Estimated by a model fitted to DFT

{"compound": "rhombohedral RbTmS2 (0001)/monoclinic ZnWO4 (110) junction", "method": "ML-estimated r²SCAN+rVV10", "work of separation [J/m²]": 0.5}
{"compound": "Ca(111) on NaCl(001) (rock salt structure)", "method": "ML-estimated r²SCAN+rVV10", "remark": "this method failed a lab check: a work of adhesion's change between two substrates", "work of separation [J/m²]": 0.23}
{"compound": "Fd-3m Si(110) on Pnma YF3(010)", "method": "ML-estimated r²SCAN+rVV10", "work of separation [J/m²]": 0.44}
{"compound": "CoAl (110) in contact with KBr (001)", "method": "ML-estimated r²SCAN+rVV10", "remark": "this method failed a lab check: a work of adhesion's change between two substrates", "work of separation [J/m²]": 0.33}
{"compound": "α-Ta (110)/Pu2C3-type Y2C3 (100) junction", "method": "ML-estimated r²SCAN+rVV10", "work of separation [J/m²]": 3.02}
{"compound": "bcc Li (100)/cubic Na2S (110) junction", "method": "ML-estimated r²SCAN+rVV10", "remark": "this method failed a lab check: work of separation", "work of separation [J/m²]": 0.59}
{"compound": "P6/mmm ThIr5(10-10) on Cmcm FeAl6(111)", "method": "ML-estimated r²SCAN+rVV10", "work of separation [J/m²]": 4.26}
{"compound": "orthorhombic ScAlN2 (010) [wurtzite (10-10)]/cubic C (111) junction", "method": "ML-estimated r²SCAN+rVV10", "work of separation [J/m²]": 3.54}
{"compound": "cubic TbHg (110)/orthorhombic FeB (110) junction", "method": "ML-estimated r²SCAN+rVV10", "work of separation [J/m²]": 2.96}
{"compound": "P63/mmc Co(10-10) on P63/mcm Ti5Si3(10-11)", "method": "ML-estimated r²SCAN+rVV10", "work of separation [J/m²]": 4.45}
{"compound": "hexagonal Pt2Ge (10-10)/rock-salt InTe (100) junction", "method": "ML-estimated r²SCAN+rVV10", "work of separation [J/m²]": 1.53}
{"compound": "cubic YZn (110)/tetragonal Mo3B2 (201) junction", "method": "ML-estimated r²SCAN+rVV10", "work of separation [J/m²]": 3.6}
{"compound": "Fm-3m Al(100) on Fd-3m YNi2(100)", "method": "ML-estimated r²SCAN+rVV10", "work of separation [J/m²]": 3.57}
{"compound": "cubic LaPd3 (100)/tetragonal InGaAs2 (001) [zincblende (100)] junction", "method": "ML-estimated r²SCAN+rVV10", "remark": "this method failed a lab check: work of separation", "work of separation [J/m²]": 2}
{"compound": "orthorhombic Zr3AlN (021)/tetragonal NbPd3 (112) junction", "method": "ML-estimated r²SCAN+rVV10", "work of separation [J/m²]": 4.01}
{"compound": "orthorhombic Cs2Se3 (110)/rhombohedral KNdS2 (0001) junction", "method": "ML-estimated r²SCAN+rVV10", "work of separation [J/m²]": 0.42}